Approximate values: calculated results with some random noise added.

The table lists the approximate r²SCAN+rVV10 with HSE06 band edges conduction band offset of the film with respect to the substrate for cubic ZnSe(110) on hexagonal MoS2(0001) as about -0.34 eV.
For a system consisting of the SrSn0.5Ti0.5O3/AgTaO3 heterojunction, pseudomorphic on PrScO3(001) (remark: this method failed a lab check: barrier for electrons), the approximate dielectric-dependent hybrid with spin–orbit coupling conduction band offset of the second layer with respect to the first layer is -0.81 eV.
At the approximate dielectric-dependent hybrid with spin–orbit coupling level, the conduction band offset of the second layer with respect to the first layer for the Ba0.5Sr0.5TiO3/NaTa0.5Nb0.5O3 heterojunction, pseudomorphic on NdGaO3(001) (remark: this method failed a lab check: barrier for electrons) is about 0.02 eV.
If approximate r²SCAN+rVV10 is used for trigonal Sb2Te(0001) grown on cubic Rb2PbCl6(111) (remark: this method failed a lab check: work of separation), the resulting work of separation is about 0.5 J m⁻².
